nickel (110) on a tricalcium tungstate (010) substrate, fit 3 was studied in ML-r2SCAN+rVV10 (remark: this method failed a lab check), where its interfacial work of separation equals 1.78 J m⁻².

silver chloride (110) on a hafnium disulfide (0001) substrate was studied in ML-r2SCAN+rVV10 (remark: this method failed a lab check), where its interfacial work of separation equals 0.38 J m⁻².

iron palladium (100) on a strontium pyroborate (001) substrate was studied in ML-r2SCAN+rVV10 (remark: this method failed a lab check), where its interfacial work of separation equals 1.18 J m⁻².

lithium hydride (100) on a trigonal germanium dioxide (10$\bar{1}$0) substrate was studied in ML-r2SCAN+rVV10 (remark: this method failed a lab check), where its interfacial work of separation equals 1.90 J m⁻².

zinc pyrovanadate (110) on a magnesium cyanamide (11$\bar{2}$0) substrate was studied in ML-r2SCAN+rVV10 (remark: this method failed a lab check), where its interfacial work of separation equals 0.96 J m⁻².

Within ML-r2SCAN+rVV10, lanthanum monotelluride (100) on a platinum digermanide (101) substrate (remark: this method failed a lab check) is found to have an interfacial work of separation of 1.71 J m⁻².

Within ML-r2SCAN+rVV10, I41/amd YSi2(103) on Fddd TiGe2(111) (remark: this method failed a lab check) is found to have an interfacial work of separation of 1.50 J m⁻².

Pd$_{3}$Sn (111) on a trigonal lanthanum oxide (01$\bar{1}$1) substrate was studied in ML-r2SCAN+rVV10 (remark: this method failed a lab check), where its interfacial work of separation equals 1.00 J m⁻².

Within ML-r2SCAN+rVV10, R-3m KNdTe2(10-14) on I-42d AgGaS2(110) (remark: this method failed a lab check) is found to have an interfacial work of separation of 0.52 J m⁻².

I4/mcm Ta2B(101) on Fm-3m Ca(111), fit 2 was studied in ML-r2SCAN+rVV10 (remark: this method failed a lab check), where its interfacial work of separation equals 2.22 J m⁻².

Within ML-r2SCAN+rVV10, cobalt monosilicide (110) on a barium orthotitanate (10$\bar{1}$) substrate (remark: this method failed a lab check) is found to have an interfacial work of separation of 1.27 J m⁻².

Within ML-r2SCAN+rVV10, Pm-3m YbIn(110) on R3m CsGeI3(11-20) (remark: this method failed a lab check) is found to have an interfacial work of separation of 0.86 J m⁻².

Within ML-r2SCAN+rVV10, titanium aluminide (001) on a copper gallium telluride (110) substrate (remark: this method failed a lab check) is found to have an interfacial work of separation of 2.69 J m⁻².

Within ML-r2SCAN+rVV10, FeNi$_{3}$ (100) on a zinc phosphide (001) substrate (remark: this method failed a lab check) is found to have an interfacial work of separation of 2.70 J m⁻².

Within ML-r2SCAN+rVV10, zirconium disilicide (010) on a ScPtSb (110) substrate (remark: this method failed a lab check) is found to have an interfacial work of separation of 2.32 J m⁻².

Within ML-r2SCAN+rVV10, R-3m LiPb(11-20) on Pmmm KAuO2(001) (remark: this method failed a lab check) is found to have an interfacial work of separation of 0.25 J m⁻².